Values estimated by a neural network for real and hypothetical materials (not first-principles results):

orthorhombic Pr$_3$Te$_2$Y (Cmmm, no. 65), (010) surface by ML-DFT (r2SCAN) → surface energy σ 0.63 J/m^2
tetragonal CMgPZr (P4/nmm, no. 129) by ML-DFT (r2SCAN) → ρ(300 K) 22.5 μΩ cm
tetragonal Li$_2$Pd$_2$Tm (I4/mmm, no. 139) by ML-r2SCAN, from the Fermi surface → average plasma frequency 4.92 eV
orthorhombic Hf$_3$OSi (Cmcm, no. 63), (001) surface by ML-RPBE → RPBE adsorption energy of O -3.11 eV
CsKAl2NiH8 (Cmmm) by ML-DFT (r2SCAN) → effective mass of holes 1.39 mₑ
LuAg$_2$CuZn$_2$ (No. 65) by ML-DFT (r2SCAN) → ρ(300 K) 12.3 μΩ cm
rhombohedral Ag$_3$CCa$_6$Co$_3$Ge$_9$ (R32, no. 155) by ML-DFT-PBEsol → modulus of elasticity in shear 36.4 GPa
Cu3VO5 (P2/m) by ML-r2SCAN+U → estimated band gap 0.18 eV
Na7Mg7V9O33 (Cmcm) by ML-GW (G0W0 from r2SCAN) → estimated band gap 6.12 eV
CuZn (110) coating on LaOBr (001) (matlockite type) by ML-r2SCAN+rVV10 with HSE06 band edges → n-type Schottky barrier height 1.93 eV
amorphous Ge26As23Si5Te35S11 by an ML model of a learned potential → mass density 4.68 g/cc
tetragonal Ag$_2$RaS$_2$ (I4$_1$/amd, no. 141), (112) surface by ML-r2SCAN+rVV10 → ionization potential 4.89 eV
2L-HgCl$_2$ by ML-r2SCAN+rVV10 (remark: this method failed a lab check) → reversible work of separation per unit interface area 0.275 J/m^2
monoclinic As$_{14}$Ba$_7$Ca$_3$Ga$_6$Sn (C2/c, no. 15) by ML-r2SCAN+rVV10 (remark: without LO-TO splitting) → ω$_{max}$(Γ) 269 cm^-1
monoclinic O$_6$SrV$_2$ (P2$_1$/c, no. 14), Al replacing vanadium (Al$_{\mathrm{V}}$), defect formation energy minimized over growth conditions by ML-r2SCAN with HSE06 band edges (remark: further charges may be stable) → formation energy for E$_F$ in the middle of the band gap 2.37 eV
monoclinic C$_8$H$_6$Br$_2$Cl$_2$CaN$_4$ (P2$_1$/c, no. 14) by ML-r2SCAN+rVV10 → average electron effective mass 6.5 mₑ
amorphous 71.8ZrO$_2$·14.7Ga$_2$O$_3$·13.5Nb$_2$O$_5$ by ML-r2SCAN+rVV10 (remark: a learned potential made the glass) → elastic modulus 120 GPa
orthorhombic Ga$_3$Mg$_3$Pd$_{18}$PtSc$_4$ (Cmcm, no. 63) by ML-DFT (r2SCAN) → ħω_p 3.31 eV
amorphous Ge$_8$Sb$_{21}$Se$_{71}$ by ML-r2SCAN with HSE06's shift (remark: a learned potential made the glass; this method failed a lab check) → estimated Tauc gap 1.40 eV
amorphous 52.1MgO·18.3Ta$_2$O$_5$·20.1SiO$_2$·9.5TiO$_2$ by ML-DFT (r2SCAN) (remark: a learned potential made the glass) → energy of formation -2.97 eV/atom
a-HfO$_2$ covered by Y$_3$Zn by ML-DFT (r2SCAN) (remark: a learned potential made the glass) → work of adhesion W$_{ad}$ for rigid separation 3.78 J/m^2
orthorhombic BeMg$_3$N$_4$O$_2$Sn$_2$ (Pmc2$_1$, no. 26) by ML-DFT (r2SCAN) → ΔH$_f$ -1.23 eV/atom
palladium rhenium selenide (Pd8ReSe15) (P1) by ML-r2SCAN+rVV10 → bulk elastic modulus 53 GPa
orthorhombic Bi$_2$Hg$_3$Li$_2$O$_{12}$Ta$_2$ (Imm2, no. 44) by ML-r2SCAN, averaged at 300 K, over all directions → mean hole effective mass m$_h$* 2.16 mₑ